Rough figures, taken from calculations and perturbed at random

1. monoclinic Ga2O3, nearest-neighbor pair of a vacant O site and a Ca_Ga substitution: approximate HSE06 binding energy with pair and constituents neutral 2.24 eV
2. cubic Sc2O3 (Ia-3), nearest-neighbor pair of a hydrogen atom at an interstitial site and a hydrogen interstitial: approximate HSE06 binding energy (positive if they attract) (H_i(-1) + H_i(+1) → H_i–H_i(0)) 0.59 eV
3. monoclinic ZrO2, empty O lattice site and the Cl_O substitutional defect on neighbouring sites: approximate HSE06 ε(+3/+2) measured down from the conduction band edge 1.47 eV
4. monoclinic HfO2, S_int with charge +2: approximate r2SCAN migration barrier (within the (1 0 0) plane) 2.85 eV